Machine-learning estimates, not calculations

Task: estimate the ML-r2SCAN+rVV10 result for cubic LaRu2(100) on cubic HfIr3(100).
Answer: work of separation (WoS) 4.8 J/m2

Task: estimate the ML-r2SCAN+rVV10 result for cubic YPo(100) on tetragonal ZnIn2Te4(001) (remark: this method failed a lab check: work of separation).
Answer: work of separation (WoS) 0.7 J/m2

Q: What does ML-r2SCAN+rVV10 give for orthorhombic PtSi(101) on rhombohedral KSmS2(0001) (remark: this method failed a lab check: work of separation)?
A: The work of separation (WoS) is 0.4 J/m2.

Q: What does ML-r2SCAN+rVV10 give for orthorhombic BaZnOS(110) on monoclinic TaON(11-1)?
A: The work of separation (WoS) is 1.5 J/m2.

Task: estimate the ML-r2SCAN+rVV10 result for tetragonal NbIr(101) on cubic ScRh3(111).
Answer: work of separation (WoS) 5 J/m2

Q: What does ML-r2SCAN+rVV10 give for cubic VIr3(111) on monoclinic NbTe2(20-1)?
A: The work of separation (WoS) is 1.8 J/m2.

Q: What does ML-r2SCAN+rVV10 give for monoclinic Ni3Sn4(100) on rhombohedral AlF3(10-11) (remark: this method failed a lab check: work of separation)?
A: The work of separation (WoS) is 0.6 J/m2.

Q: What does ML-r2SCAN+rVV10 give for orthorhombic V3B4(001) on hexagonal InGaO3(11-20) (remark: this method failed a lab check: work of separation)?
A: The work of separation (WoS) is 3 J/m2.

Task: estimate the ML-r2SCAN+rVV10 result for cubic RbI(110) on orthorhombic Ba2ZnBi2(110).
Answer: work of separation (WoS) 0.5 J/m2

Task: estimate the ML-r2SCAN+rVV10 result for cubic NdZn(110) on cubic Li(100).
Answer: work of separation (WoS) 1.3 J/m2

Q: What does ML-r2SCAN+rVV10 give for hexagonal Pt2Ge(10-11) on cubic Au(100)?
A: The work of separation (WoS) is 2.5 J/m2.

Q: What does ML-r2SCAN+rVV10 give for hexagonal MoP(0001) on monoclinic NdSe2(10-2) (remark: this method failed a lab check: work of separation)?
A: The work of separation (WoS) is 2.7 J/m2.